Estimated by a model fitted to DFT

formula & symmetry & case & functional & remark & result \\
\hline
zinc telluride & - & nearest-neighbor As$_{Zn}$–F$_{Te}$ pair & ML-predicted HSE06 & - & E$_{bind}$ for (As$_{Zn}$–F$_{Te}$)$^{0}$ formed from As$_{Zn}^{-}$ + F$_{Te}^{+}$ (positive = bound) 1.17 eV \\
beta-Ga2O3 & C2/m & Hf on Ga's site next to interstitial Co & surrogate HSE06 & - & E$_{bind}$ for (Hf$_{Ga}$–Co$_{i}$)$^{2+}$ formed from Hf$_{Ga}^{+}$ + Co$_{i}^{+}$ (positive = bound) -0.49 eV \\
monoclinic hafnium oxide & - & interstitial Cr (Cr$_{i}$) diffusion, neutral charge state & ML-predicted HSE06 & - & migration barrier 2.56 eV \\
alpha-quartz silica & - & nearest-neighbor F$_{i}$–K$_{i}$ pair & estimated HSE06 & - & E$_{bind}$ for neutral pair from neutral constituents (positive = bound) 6.95 eV \\
zinc-blende GaP & F-43m & Sr on Ga's site next to interstitial N & ML-predicted HSE06 & shallow levels aren't counted & (−/2−) thermodynamic transition level above the valence band edge 1.56 eV \\
4H-SiC & P63mc & Au on Si's site next to N on C's site & estimated HSE06 & - & E$_{bind}$ for neutral pair from neutral constituents (positive = bound) 3.69 eV \\
zinc blende SiGe & - & nearest-neighbor Hf$_{Ge}$–N$_{i}$ pair, chemically ordered alloy & ML-HSE06 & - & E$_{bind}$ for Fermi level in the middle of the gap (positive = bound) 0.63 eV \\
monoclinic IGZO & P2/m & nearest-neighbor As$_{O}$–Si$_{Ga}$ pair, chemically ordered alloy & ML-HSE06 & shallow levels aren't counted & (3+/2+) thermodynamic transition level above the valence band edge 0.8 eV \\